Estimates, from a fitted model

For each compound: ML-estimated index of refraction; ML-estimated Debye temperature [K]; ML-estimated fundamental gap [electron-volts]; ML-estimated Young's modulus [gigapascals]; ML-estimated volume modulus [GPa]
CaH12O6F2: 1.43 408 7.58 33.5 30.7
Nb0.7Ta0.3BO4: 2.26 739 4.33 375 270
Cs2PbI6: 2.43 95.7 1.69 13.6 10.5
Ni7Sn3O12F2: 2.04 502 3.26 192 176
Bi5Nd3O12: 2.32 279 2.86 93 71
Na2BH4BrO4: 1.55 388 5.86 47.8 32.1
Yb4DyTi5BrO17: 2.19 492 3.20 229 184
Ba2ZnSi2O6Cl2 [Cmce]: 1.70 342 6.29 79 66
Sb2Te2.2S0.8 [R-3m]: 5.42 177 0.38 48.0 39.8
Ho3Al4B3O15: 1.81 635 6.88 248 185
LaInSSe2: 2.95 222 1.53 65 61
CaWO5Cl2: 1.74 230 4.06 38.0 29.0
In2Au3Cl18: 1.97 130 2.16 14.2 10.7
Ca2MgTa2(H2O5)2 [P-1]: 1.87 448 4.65 136 93
BaAgTeF: 2.42 197 2.45 53 46.4
NbO2N2F4: 1.59 213 3.80 21.8 12.3
Ni0.49Mg0.51O: 2.00 733 4.07 267 170
Rb2PtBr6: 2.06 124 1.81 17.8 13.9
K7Re3GeSe16: 2.59 153 1.38 21.5 17.4
LiScGe2O6: 1.79 518 5.49 136 99
CsCoI3: 2.02 108 2.19 16.0 13.4
Al3Ag5F14: 1.53 289 4.83 57 62
CsCdRh2I9: 2.51 115 1.54 20.6 15.1
TlCdZrCl7: 1.85 166 4.36 24.4 17.6